These calculated values have been blurred a little, so none is exact

Formula, Symmetry, System, Theory, Remark, Result
La2O3, -, "Ga on interstitial sites carrying total charge +3, hexagonal", approximate r2SCAN, "The lowest form's or the saddle's largest moves, in the smaller cell and then in HSE06, add up to over 0.8 Å, so HSE06's value is less sure", diffusion barrier (within the (0 0 1) plane) 1.41 eV
zinc-blende ZnSe, -, Al atom at an interstitial site carrying total charge +1, approximate r2SCAN, -, migration barrier (in all three dimensions) 1 eV
ZnTe, F-43m, "Ar interstitial in the 0 charge state, zinc-blende", approximate HSE06, -, diffusion barrier (in all three dimensions) 1.07 eV
WC-type TaN, -, W_Ta with a neighbouring V_Ta, approximate r2SCAN, -, diffusion barrier (along [0 0 1]) 4.21 eV
GeO2, P42/mnm, "Br migration by the interstitial mechanism, rutile, charge -1", approximate HSE06, -, diffusion barrier (in all three dimensions) 1.05 eV
HfSiO4, -, "F on O moving with a neighbouring V_O in charge state +1, zircon-type", approximate r2SCAN, -, diffusion barrier (in all three dimensions) 4.27 eV
ZnS, F-43m, "Cr migration by the interstitial mechanism, zinc-blende, charge +1, unpaired electrons: 5", approximate HSE06, -, migration enthalpy (in all three dimensions) 0.54 eV
MgO, Fm-3m, "Li_int carrying total charge +1, rock-salt", approximate r2SCAN, -, rate-limiting migration barrier (in all three dimensions) 1.53 eV
Al2O3, -, "interstitial Co atom carrying total charge +1, corundum, unpaired electrons: 2", approximate r2SCAN, -, rate-limiting migration barrier (within the (0 0 1) plane) 3.23 eV
SiO2, P3221, "O-site S with an adjacent O vacancy carrying total charge 0, α-quartz", approximate r2SCAN, At the highest saddle the closed shell isn't the lowest electronic state, kinetic barrier to long-range diffusion (along [0 0 1]) 4.82 eV
Nb, -, "Nb-site Cr with an adjacent Nb vacancy, bcc", approximate r2SCAN, -, energy barrier for diffusion (excluding formation) (in all three dimensions) 0.75 eV
Sc2O3, Ia-3, "interstitial As atom with charge +5, bixbyite", approximate r2SCAN, "r2SCAN's barrier changed by -0.57 eV from the smaller supercell to the larger, so it may not be converged in the cell's size", diffusion barrier (in all three dimensions) 2.07 eV
diamond-cubic Si, Fd-3m, "interstitial vanadium diffusion, q=0, unpaired electrons: 1", approximate hybrid DFT (HSE06), "If the spin changes on the way, to 5 unpaired electrons, the barrier in r2SCAN could be as low as 1.18 eV; In HSE06 the form with 5 unpaired electrons is 0.09 eV lower, and its own barrier is 1.00 eV; If the spin changes on the way, to 3 unpaired electrons, the barrier in r2SCAN could be as low as 1.38 eV; If the spin changes on the way, to 3 unpaired electrons, the barrier in HSE06 could be as low as 1.12 eV", E_mig for 3D diffusion 1.2 eV
In2O3, Ia-3, "Si in interstitial configuration in charge state +4, bixbyite", approximate r2SCAN, -, migration barrier (in all three dimensions) 2.61 eV
anatase TiO2, -, "diffusing Zr interstitials, q = +4", approximate r2SCAN, -, long-range migration barrier (in all three dimensions) 2.09 eV
ZnO, P63mc, "Ti_Zn–V_Zn pair [0], wurtzite", approximate HSE06, -, migration barrier (within the (0 0 1) plane) 1.48 eV